Neural-network predictions for known or invented materials (not first-principles results)

We ran ML-r2SCAN on NaCsPtC2 (#156) and found that its hole mass is 0.51 m0.
We ran ML-r2SCAN on LaBiSe3 (#62) and found that its hole mass is 0.82 m0.
When Ba3Sn2S7 (P21/c) is calculated with ML-r2SCAN+rVV10, the hole mass is 3.3 m0.
When PuBr3 (Cmcm) is calculated with ML-r2SCAN+rVV10, the hole mass is 8.5 m0.
We ran ML-r2SCAN+rVV10 on KRbTlSb (Imm2) and found that its hole mass is 0.74 m0.
When HfTiMoO6 (#102) is calculated with ML-r2SCAN, the hole mass is 5.6 m0.
When Cs3Ti2F9 (#189) is calculated with ML-r2SCAN+U, the hole mass is 38 m0.
We ran ML-r2SCAN+U on Ta2W2O11 (#1) and found that its hole mass is 4.2 m0.